## Pt3RhBa2Sb4 (space group P-4m2, no. 115)
ML-r2SCAN meta-GGA results
lightness (L*): 72.4

## PtNiV6 (space group Pm-3, no. 200)
ML-r2SCAN meta-GGA results
lightness (L*): 85.7

## Rh3W5 (space group P4/mmm, no. 123)
ML-r2SCAN meta-GGA results
lightness (L*): 82.9

## Y4NiZn3 (space group Pmmm)
ML-r2SCAN meta-GGA results
lightness (L*): 73.2

## Au2Ni2Ga3CrMn (space group P3m1, no. 156)
ML-r2SCAN meta-GGA results
lightness (L*): 78.3

## Tb2Cu2Ge3 (space group C2/m)
ML-r2SCAN meta-GGA results
lightness (L*): 76.9

## Al5Ca2 (space group C2/m, no. 12)
ML-r2SCAN meta-GGA results
lightness (L*): 83.9

## Ca9Al2Cu3SiAg2 (space group R-3m, no. 166)
ML-r2SCAN meta-GGA results
lightness (L*): 79.4